Approximate values from a learned model.

Calculations on S on the Zn site in MgZn2S3 (Imm2, No. 44) with ML-r2SCAN with HSE06 band edges (remark: further charges may be stable) yield a transition level above valence band (+1/0) of 0.82 eV.
Calculations on amorphous Si17Ga14Se69 with ML-r2SCAN+D3 (remark: a learned potential made the glass) yield an estimated gap without tail states of 1.82 eV.
Calculations on VZn5Pd9Pt3Au18 (Cmmm, No. 65) with ML-DFT-r2SCAN yield a resistivity at 300 K of 14.2 μΩ cm.
With ML-DFT-r2SCAN, we obtain for AlCu18Ni6Rh11 (P63/mmc, No. 194) a bulk modulus of 200 GPa.
With ML-DFT-PBEsol, we obtain for the (103) surface of Sc13Ti7AlZn5 (P-421m) a work function of 3.51 eV.
With ML-DD-RSH-CAM, we obtain for a Zr-on-Cd substitution in ordered Hg0.125Cd0.875Te (F-43m, No. 216) (remark: further charges may be stable) a transition level above valence band (+1/0) of 1.59 eV.
Calculations on amorphous As21Ga7Se39Te33 with ML-r2SCAN+D3 (remark: a learned potential made the glass) yield an estimated gap without tail states of 1.19 eV.
Calculations on the InAlAs (87.5% In)/indium phosphide interface on In0.75Ga0.25As(001) with ML-HSE06 + SOC (remark: this method failed a lab check) yield an electron barrier from the first layer into the second of 0.30 eV.
Calculations on I in Ag at 600 K with ML-DFT-r2SCAN yield a free energy of segregation to grain boundaries of -0.63 eV.
Calculations on CsRbSn3Te8Pb7 (P-421m) with ML-r2SCAN+rVV10 yield a hole mass of 0.38 m_e.
Calculations on Fr3LiIrO4 (C2/c, No. 15) with ML-DFT-r2SCAN yield a mean lattice thermal conductivity with one isotope of each element at 300 K by the Boltzmann equation in r2SCAN of 0.91 W/(m K).
With ML-DFT-r2SCAN, we obtain for Zn2CuO3 (Immm, No. 71) a mean linear thermal expansion at 300 K of 11.8 ppm/K.
With ML-DFT-r2SCAN, we obtain for Ta2Nb4B6P3Pb3 (P4/mmm, No. 123) an estimated band gap of 0.00 eV.
Calculations on aluminum on top of InGaP2(110) with ML-DFT-r2SCAN yield an interface energy of 0.39 J/m².
Calculations on Tl2NpF6 (C2/c, No. 15) with ML-DFT-r2SCAN yield an electron effective mass of 31 m_e.
Calculations on the sodium telluride (111)/silicon(100) heterojunction, lattice match 3 with ML-r2SCAN+rVV10 with HSE06 band edges yield a valence offset (film less substrate) of -1.33 eV.
With ML-DFT-HSE06, we obtain for Ti2Nb2O9 (Cmcm) an estimated band gap of 3.65 eV.
With ML-r2SCAN with HSE06 band edges, we obtain for Ag3Sn on top of β-Ga2O3(-201) (remark: this method failed a lab check) an electron barrier of 0.72 eV.
With ML-DFT-r2SCAN, we obtain for Rh7Pt4Ga (P-1, No. 2) a shear modulus of 104 GPa.
Calculations on a neutral missing Se atom in Dy3CoSe2 (Immm, No. 71) (in the selenium-rich limit) with ML-DFT-r2SCAN yield a formation energy of 4.70 eV.
Calculations on amorphous Al87Si10Zr3 oxynitride with 46% N with ML-DFT-r2SCAN (remark: a learned potential made the glass) yield a static dielectric constant of 9.7.
Calculations on amorphous hafnium lutetium oxynitride (Lu/(Hf+Lu) = 0.17, N/(N+O) = 0.22) with ML-r2SCAN+rVV10 (remark: a learned potential made the glass) yield a Young's modulus of 152 GPa.
Calculations on tin(100) on a berlinite-structured aluminum phosphate (10−12) substrate with ML-r2SCAN+rVV10 (remark: this method failed a lab check) yield a work of separation of 0.28 J/m².
With an ML model of a learned potential, we obtain for amorphous Si0.57Y0.43O1.785 a density of 3.59 g/cm³.
Calculations on the (02-21) surface of GdIn3O6 (R3, No. 146) with ML-DFT-r2SCAN yield an ionization potential of 5.65 eV.
With ML-r2SCAN+rVV10 with HSE06 band edges, we obtain for the lead sulfide (100)/Sb2Te2Se(0001) heterojunction a valence offset (film less substrate) of 0.27 eV.
With ML-DFT-r2SCAN, we obtain for amorphous SiO2/HfO2 with an oxide layer of 75% Yb and 25% Ga (remark: a learned potential made the glass; this method failed a lab check; the HfO2 is largely crystalline) a threshold shift of -0.182 V.
Calculations on Fe3AsPd4Pt8Au3 (R3m, No. 160) with ML-DFT-r2SCAN yield a formation energy of -0.16 eV/atom.
With ML-DFT-r2SCAN, we obtain for CoNi3 (P63/mmc, No. 194) a bulk modulus of 219 GPa.
Calculations on Ca2Nd3AlGe4O16 (C2/c) with ML-r2SCAN+rVV10 yield a formation energy of -2.91 eV/atom.
With ML-DFT-r2SCAN, we obtain for a dilute Ba solute in Hf (Im-3m) a heat of solution from its element of 2.86 eV.
With ML-r2SCAN+rVV10 with HSE06 band edges, we obtain for the tin selenide (100) [Pnma]/orthorhombic barium titanate (100) heterojunction, lattice match 2 a valence offset (film less substrate) of 2.81 eV.